ferroelectric orthorhombic ZrO2 (100) with a 6H SiC (0001)B overlayer was studied in ML-r2SCAN+rVV10 with HSE06 band edges, where its VBO (SiC − ZrO2) equals 2.35 eV.
Within ML-HSE06+SOC, the GaAs–Al0.875Ga0.125As0.8125P0.1875 heterointerface on a (001) Ge substrate (remark: this method failed a lab check) is found to have a CBO (Al0.875Ga0.125As0.8125P0.1875 − GaAs) of 0.04 eV.